At the ML-HSE06 with spin–orbit coupling level, the InAs$_{1-x}$P$_x$ (x = 0.5625)/InAs$_{1-x}$P$_x$ (x = 0.0625) interface grown on InP(110) (remark: this method failed a lab check) shows a conduction band offset ΔE$_c$ (positive if lower in the first layer) of -0.2 eV.

At the ML-HSE06 with spin–orbit coupling level, the In$_x$Al$_{1-x}$As (x = 0.9375)/GaAs$_{1-x}$Sb$_x$ (x = 0.375) interface grown on GaAs$_{0.3125}$Sb$_{0.6875}$(001) (remark: this method failed a lab check) shows a conduction band offset ΔE$_c$ (positive if lower in the first layer) of 0.4 eV.